ML estimates for real and hypothetical materials (not simulated directly)

Q: What does ML-r2SCAN+rVV10 give for the Rh(001)–Al2SiO5(101) interface (remark: this method failed a lab check)?
A: The work of separation is 1.11 J/m².